Rough figures, taken from calculations and perturbed at random

At the approximate HSE06 level, a Nb-for-Hf substitution paired with a S-for-O substitution in baddeleyite-type HfO$_{2}$ (remark: a level of Nb_Hf–S_O may be missing) shows an association energy ($\mathrm{Nb_{Hf}}^{+1}$ + $\mathrm{S_{O}}^{+2}$ -> ($\mathrm{Nb_{Hf}}$-$\mathrm{S_{O}}$)$^{+3}$, energy released on pairing) of 0.32 eV.